## amorphous SiO$_2$/HfO$_2$ gate stack with 75% P–25% Al oxide dipole layer
ML-r2SCAN meta-GGA results
remark: a learned potential made the glass; this method failed a lab check; the HfO2 is largely crystalline
V$_{th}$ shift: -0.281 V

## amorphous SiO2/HfO2 with an oxide layer of B
ML-r2SCAN meta-GGA results
remark: a learned potential made the glass; this method failed a lab check; the HfO2 is largely crystalline
V$_{th}$ shift: -0.140 V

## amorphous SiO$_2$/HfO$_2$ gate stack with 50% Lu–50% Ra oxide dipole layer
ML-r2SCAN meta-GGA results
remark: a learned potential made the glass; this method failed a lab check; the HfO2 is largely crystalline
V$_{th}$ shift: -0.687 V

## a-SiO$_2$/a-HfO$_2$ heterostructure with a ternary oxide interlayer of 50 cation% Ta and 50 cation% Zr at a cation sheet density of 10.9×10¹⁴ cm⁻²
ML-r2SCAN meta-GGA results
remark: a learned potential made the glass; this method failed a lab check; the HfO2 is largely crystalline
V$_{th}$ shift: -0.115 V

## amorphous SiO$_2$/HfO$_2$ gate stack with 75% Zr–25% O oxide dipole layer
ML-r2SCAN meta-GGA results
remark: a learned potential made the glass; this method failed a lab check; the HfO2 is largely crystalline
V$_{th}$ shift: -0.084 V

## amorphous SiO$_2$/HfO$_2$ gate stack with 75% Sc–25% Lu oxide dipole layer
ML-r2SCAN meta-GGA results
remark: a learned potential made the glass; this method failed a lab check; the HfO2 is largely crystalline
V$_{th}$ shift: -0.145 V

## amorphous SiO$_2$/HfO$_2$ gate stack with 75% Ba–25% Na oxide dipole layer
ML-r2SCAN meta-GGA results
remark: a learned potential made the glass; this method failed a lab check; the HfO2 is largely crystalline
V$_{th}$ shift: -1.452 V

## amorphous SiO$_2$/HfO$_2$ gate stack with 75% Ta–25% U oxide dipole layer
ML-r2SCAN meta-GGA results
remark: a learned potential made the glass; this method failed a lab check; the HfO2 is largely crystalline
V$_{th}$ shift: -0.274 V

## amorphous SiO2/HfO2 with an oxide layer of 50% B and 50% In
ML-r2SCAN meta-GGA results
remark: a learned potential made the glass; this method failed a lab check; the HfO2 is largely crystalline
V$_{th}$ shift: -0.122 V

## amorphous SiO$_2$/HfO$_2$ gate stack with 50% Y–50% Lu oxide dipole layer
ML-r2SCAN meta-GGA results
remark: a learned potential made the glass; this method failed a lab check; the HfO2 is largely crystalline
V$_{th}$ shift: -0.313 V

## amorphous SiO2/HfO2 with an oxide layer of Pb
ML-r2SCAN meta-GGA results
remark: a learned potential made the glass; this method failed a lab check; the HfO2 is largely crystalline
V$_{th}$ shift: -0.914 V

## amorphous SiO$_2$/HfO$_2$ gate stack with 75% Ag–25% Al oxide dipole layer
ML-r2SCAN meta-GGA results
remark: a learned potential made the glass; this method failed a lab check; the HfO2 is largely crystalline
V$_{th}$ shift: -0.799 V